{"formula": "Fe2SnI8", "sg": "C2/m, #12", "xc": "ML-r2SCAN+U+rVV10", "hole mass [m_e]": 2.09}
{"formula": "Sr2Ge", "sg": "Pnma, #62", "case": "lanthanum replacing strontium, in the growth that favours it most", "xc": "ML-r2SCAN with HSE06 band edges", "remark": "further charges may be stable", "formation energy with Fermi level in mid gap [eV]": -0.09}
{"formula": "CdSe/In0.3125Al0.6875As0.25Sb0.75 interface, strained to InAs0.6875Sb0.3125 (001)", "xc": "ML-HSE06 + SOC", "remark": "this method failed a lab check", "hole barrier from the first layer into the second [eV]": -1.05}
{"formula": "interface between Bi(0001) and RuO2(100) (rutile structure)", "xc": "ML-r2SCAN+rVV10", "remark": "this method failed a lab check", "work of separation [J/m²]": 0.78}
{"formula": "NiFeV4O12", "sg": "P-1", "case": "(001) surface", "xc": "ML-r2SCAN+U", "ionization energy [eV]": 6.10}
{"formula": "Si0.94Ca0.06OxNy glass (N/(N+O) = 0.35)", "xc": "ML-r2SCAN+rVV10", "remark": "a learned potential made the glass", "formation energy [eV/atom]": -2.23}
{"formula": "Hf3GeO8", "sg": "P-1", "case": "P on Ge's site", "xc": "ML-DFT-HSE06", "remark": "further charges may be stable", "transition level above valence band (+1/0) [eV]": 4.95}
{"formula": "Cs2KRbFe3Ag2", "sg": "P-1, #2", "xc": "ML-DFT-r2SCAN", "formation energy [eV/atom]": 0.26}
{"formula": "ScGa3O6", "sg": "R-3, #148", "case": "magnesium replacing scandium, in the growth that favours it most", "xc": "ML-r2SCAN with HSE06 band edges", "remark": "further charges may be stable", "formation energy with Fermi level in mid gap [eV]": 0.20}
{"formula": "Ti2Te11Mo10", "sg": "I4/m, #87", "case": "(100) slab", "xc": "ML-DFT-r2SCAN", "work function [eV]": 4.87}
{"formula": "Ca3SnSe3Te", "sg": "Pmn2_1, #31", "xc": "ML-G0W0 with spin-orbit coupling", "estimated band gap [eV]": 0.95}
{"formula": "Ti2WB5", "sg": "Cmcm", "case": "(011) surface", "xc": "ML-DFT-r2SCAN", "surface energy [J/m2]": 3.23}
{"formula": "Li5InS4", "sg": "P2_1/m, #11", "xc": "ML-DFT-r2SCAN", "electronic permittivity": 4.23}
{"formula": "Y2CoTi2N5", "sg": "Immm, #71", "case": "(114) slab", "xc": "ML-DFT-r2SCAN", "work function [eV]": 3.04}
{"formula": "Ti2Nb2Hg6Te4O19", "sg": "Pbca, #61", "case": "titanium vacancy hopping, ion charge: 2, path: the easiest", "xc": "ML-r2SCAN on a learned potential's paths", "migration barrier [eV]": 2.63}
{"formula": "Mg3IrCu2", "sg": "R-3m, #166", "xc": "ML-DFT-PBEsol", "shear modulus [GPa]": 47.9}
{"formula": "Sn3MoO6", "sg": "P6_322, #182", "xc": "ML-DFT-r2SCAN", "electronic permittivity by r2SCAN": 6.48}
{"formula": "Cu2HgSiSe2S2", "sg": "C2, #5", "case": "(100) slab, from the bulk band edges", "xc": "ML-DFT-r2SCAN", "ionization energy [eV]": 4.81}
{"formula": "NbTeCl", "sg": "P63mc", "xc": "ML-HSE06+D3", "formation energy [eV/atom]": -1.01}
{"formula": "YPS4", "sg": "Ibca", "case": "interstitial S, in the growth that favours it most", "xc": "ML-r2SCAN+rVV10 with HSE06 band edges", "remark": "further charges may be stable", "formation energy with Fermi level in mid gap [eV]": 0.99}
{"formula": "Al0.75In0.25Sb/GaSb0.9375As0.0625 interface, strained to InAs (001)", "xc": "ML-HSE06 + SOC", "remark": "this method failed a lab check", "hole barrier from the first layer into the second [eV]": -0.22}
{"formula": "Sr2AuZn", "sg": "P2_1/m, #11", "xc": "ML-DFT-r2SCAN", "plasma energy in r2SCAN [eV]": 3.82}
{"formula": "Ge0.69Ti0.31O2 glass", "xc": "ML-r2SCAN+rVV10", "remark": "a learned potential made the glass", "density [g/cm³]": 3.70}
{"formula": "Sr4IrGa", "sg": "P2_1, #4", "case": "(001) slab", "xc": "ML-RPBE", "adsorption energy of C by RPBE [eV]": 2.80}
{"formula": "P2_12_12_1 GeF2(100) grown on P-6m2 MoP(10-10)", "xc": "ML-r2SCAN+rVV10", "remark": "this method failed a lab check", "work of separation [J/m²]": 0.44}
{"formula": "CoSn2O5", "sg": "Cmcm, #63", "xc": "ML-r2SCAN+U", "shear modulus [GPa]": 61}
{"formula": "BaSr3TeSe3O12", "sg": "P63/mmc", "xc": "ML-DFT-r2SCAN", "mean electron effective mass [m_e]": 1.21}
{"formula": "AlP0.8125As0.1875/AlSb0.125P0.875 interface, strained to Si0.25Ge0.75 (001)", "xc": "ML-HSE06 + SOC", "remark": "this method failed a lab check", "electron barrier from the first layer into the second [eV]": 0.03}
{"formula": "PtTe2 on ZnO(000-1)", "xc": "ML-DFT-r2SCAN", "interface energy [J/m²]": 1.12}
{"formula": "ScPtCu4", "sg": "F-43m, #216", "case": "neutral copper vacancy defect, Cu-rich", "xc": "ML-DFT-r2SCAN", "formation energy [eV]": 1.00}
{"formula": "EuSi2 on GaN(0001)", "xc": "ML-r2SCAN with HSE06 band edges", "remark": "this method failed a lab check", "electron barrier [eV]": 0.41}
{"formula": "Rb2HfI6", "sg": "Fm-3m", "xc": "ML-GW (G0W0 from r2SCAN)", "estimated band gap [eV]": 3.92}